Predictions of a model fitted to DFT for real and hypothetical materials (not calculations):

ScAu contact on GaAs(100) by ML-DFT (r2SCAN) => areal energy density of the interface -0.02 J/m^2
monolayer ZrSe2 on Tl(0001) by ML-r2SCAN+rVV10 => ideal work of separation (unrelaxed) 0.62 J/m^2
Sr10(AsO4)6S in P-3 by ML-DFT (r2SCAN) => direction-averaged coefficient of linear thermal expansion (CLTE) at 300 K 12.4 ×10⁻⁶ K⁻¹
orthorhombic Be3CrAs4 in Pmn21 by ML-DFT (r2SCAN) => shear elastic modulus 47.7 GPa